None of the values below was calculated or measured; each is a machine-learned estimate of what the named method would yield. Some random noise has been added.

Property: work of separation (relaxed, with the impurity staying on whichever surface gives the lower energy); system: the Pb (111)/B-terminated aluminium diboride-structured ZrB2 (0001) interface with boron at a coverage of 1.43 ML (remark: this method has passed no lab check, and failed one on pairs that react); estimated r²SCAN+rVV10 value: 1.2 J/m^2.
Here the interfacial work of separation for the Al3Sc (111)/B-terminated aluminium diboride-structured VB2 (0001) boundary decorated with fluorine at 6.1 atoms per nm² (remark: not checked against measurements) is given by estimated r2SCAN as 2.2 J/m^2.
Our estimated HSE06 estimate of the association energy for neutral pair from neutral constituents (energy cost of separating the pair) for Pt on Si's site next to interstitial Cu in 4H-SiC (P63mc) is 3.2 eV.
Based on estimated HSE06, the E_bind (neutral pair from neutral constituents, energy released on pairing) for the palladium–vacancy complex (Pd(i)–Vac(B)) in hexagonal boron nitride is estimated at 7.1 eV.
As for Mg on Si's site next to Ru on Si's site in 4H-SiC (P63mc), the association energy for neutral pair from neutral constituents (positive means attraction) with estimated HSE06 comes out at 0.65 eV.
If you need the relaxed adhesion energy (work per area to split the interface, minimized over which surface keeps the impurity) for In (101) on HfO2 (100) (polar orthorhombic hafnia type) with aluminum at an areal density of 13.2 nm^-2 trapped beneath the film (remark: not checked against measurements), estimated r2SCAN gives 0.93 J/m^2.
Next is a dopant-vacancy complex of composition Ga2SV in diamond-cubic germanium, where estimated HSE06 puts the total association energy (energy released when the vacancy and all dopants come together, all species neutral) at 4.5 eV.
Going by estimated r2SCAN, the best-site segregation energy for one indium atom in place of a host Si atom at the interface that Si (001) forms with a-Mg0.8Al0.2O1.1 (remark: an idealized interface; a learned potential made the glass) should be -0.13 eV.
Within estimated HSE06, the association energy (positive = bound) for neutral defects for a Mg substitutional on Al next to B at an interstitial site (Mg_Al–B_i) in θ-Al2O3 (C2/m) comes to about 6.38 eV.
Question: For Sn (100)/CuAl2-structured Mo2B (101) with 1.1e15 atoms/cm² of boron between film and substrate (remark: not checked against measurements), what is the relaxed separation energy per unit area in estimated r2SCAN? Answer: 1.1 J/m^2.
Density functional theory with estimated r2SCAN puts the segregation energy per atom (most stable interface position minus a position inside the semiconductor) for zinc at a site normally held by Ge at the interface of PtGe2 (CaCl2 type) on Ge (111) (remark: an idealized interface) at -0.7 eV.
Applied to the defect in Si (silicon) made by adding nitrogen at an interstitial site to the Te4V cluster, estimated HSE06 gives the interstitial detachment energy (cost of moving the added interstitial far from the cluster, all species neutral) as 1.0 eV.
[estimated r2SCAN] The interfacial segregation energy for one fluorine atom in an interstitial position at the interface of Si (001) with an overlayer of a-Zr0.7La0.3O1.85 (remark: an idealized interface; a learned potential made the glass) is about -1.8 eV.
For Cr (110) on N-terminated antiperovskite-structured Ti3AlN (001) with nitrogen at an areal density of 5.9 nm^-2 between them (remark: this method has passed no lab check, and failed one on pairs that react), the estimated r²SCAN+rVV10 relaxed interfacial work of separation is 2.1 J/m^2.
Within the estimated r²SCAN+rVV10 approximation, the impurity-modified work of separation for bixbyite-structured Y2O3 (110) covered first with an amount of hydrogen equivalent to 3/4 ML and then with Ga (010) (remark: this method failed a lab check: a work of adhesion's change between two substrates) takes the value 0.9 J/m^2.
Estimated r2SCAN puts the minimum segregation energy (interface minus semiconductor interior, at the most favourable site) for beryllium at a site normally held by Ge at the plane of contact between ZrSi2 and Ge (111) (remark: an idealized interface) at -1.0 eV.
As for antimony on a host lattice site in the interfacial region of ZrAs/Si (111) (remark: an idealized interface), the segregation energy with estimated r2SCAN comes out at -0.68 eV.
In the case of a titanium–hydrogen defect pair (Ti_i–H_Si) in elemental silicon (Si), the binding energy (positive if they attract) (between neutral defects) from estimated HSE06 is 2.7 eV.
